Neural-network predictions for materials that may not exist.

ordered Al0.25Ga0.75N (space group P-43m), vacancy on the aluminum sublattice (V_Al) by ML-hybrid DFT (HSE06) (remark: further charges may be stable) => transition level below conduction band (0/-1) 1.80 eV
Be2GeSiAs4 (space group I-4), Li on Be's site by ML-hybrid DFT (HSE06) (remark: further charges may be stable) => transition level below conduction band (0/-1) 1.26 eV
BeCdSi2P4 (space group I-4), samarium incorporated on the cadmium sublattice (Sm_Cd) by ML-r2SCAN with HSE06 band edges (remark: further charges may be stable; 4f levels left out) => transition level below conduction band (0/-1) 0.02 eV
CaAgSb (space group F-43m), Cr on Sb's site by ML-hybrid DFT (HSE06) (remark: further charges may be stable) => transition level below conduction band (0/-1) 0.42 eV
Cd3Se2S (space group Cc), Al on Cd's site by ML-r2SCAN+rVV10 with HSE06 band edges (remark: further charges may be stable) => transition level below conduction band (0/-1) 0.01 eV
Sr2BiScO6 (space group P21/c), Rh on O's site by ML-hybrid DFT (HSE06) (remark: further charges may be stable) => transition level below conduction band (0/-1) 0.99 eV
ordered In0.25Al0.75N (space group Cm), carbon incorporated on the nitrogen sublattice (C_N) by ML-r2SCAN with HSE06 band edges (remark: further charges may be stable) => transition level below conduction band (0/-1) 2.24 eV
Ni2As2O7 (space group P-1), nickel-on-arsenic antisite defect (Ni_As) by ML-r2SCAN with HSE06 band edges (remark: further charges may be stable) => transition level below conduction band (0/-1) 2.76 eV